| Formula | Symmetry | Case | Functional | Remark | Result |
|---|---|---|---|---|---|
| Sc5Pb3/SiGe(100) stack | - | - | ML-r²SCAN with HSE06 band edges | this method failed a lab check | n-type barrier height 0.3 eV |
| amorphous Ni65Nb28Mo7 | - | - | ML-r2SCAN | a learned potential made the glass | mass per unit volume 9.1 g cm⁻³ |
| NdPd8P2 (20-1) surface | C2/m | - | ML-r2SCAN | - | electron work function 4.3 eV |
| ZrGe7Mo7Se39 | Pmc2_1 | (Mo_Ge + Ge_Mo) defect complex, charge: 0 | ML-r²SCAN+rVV10 | - | swap energy ΔE_swap for two nearby atoms 1.8 eV |
| V4SnC2Sb | P-6m2 | - | ML-r2SCAN | - | ΔHf -0.4 eV/atom |
| cotunnite SrF2 | - | chlorine substituting for fluorine (Cl_F), growth conditions most conducive to defect formation | ML-r²SCAN with HSE06 band edges | further charges may be stable | formation energy with the Fermi level at midgap 1.1 eV |
| amorphous Ge50Se34Fe16 | - | - | ML-r²SCAN+rVV10 | a learned potential made the glass | E-modulus 50 GPa |
| BaNiTe2 | P-4m2 | tellurium hopping between interstitial positions, path: the easiest | ML-r²SCAN+rVV10 on a learned potential's paths | - | migration energy barrier 0.3 eV |
| SrCa5P4IrO19 | P2_1/m | - | ML-r2SCAN | without LO-TO splitting | highest-frequency Γ mode without LO–TO splitting 1150 cm^-1 |
| NaPo2(AsO4)3 | C2 | - | ML-r²SCAN+U | - | electron effective mass m* 1.2 mₑ |
| amorphous Si64Al36 oxynitride with 36% N | - | - | an ML model of a learned potential | - | density (d) 2.7 g cm⁻³ |
| ScMgAu4 | C2/m | - | ML-r2SCAN | - | bulk modulus B0 117 GPa |
| amorphous Ga2O3/In2O3-doped ZnO (13.5 mol% Ga2O3 and 4.1 mol% In2O3) | - | - | ML-r2SCAN | a learned potential made the glass | zero-frequency dielectric constant 12 |
| R-3m Bi(0001) on P63/mmc Ti2GaC(0001) | - | - | ML-r²SCAN+rVV10 | this method failed a lab check | work of separation (WoS) 2.1 J m⁻² |
| Pt(001) in contact with NbO(110) | - | - | ML-r²SCAN+rVV10 | this method failed a lab check | interfacial cleavage energy 4.2 J m⁻² |
| C9H16O5S | P2_1 | - | ML-r2SCAN | - | average linear thermal expansion coefficient at 300 K 25 10⁻⁶/K |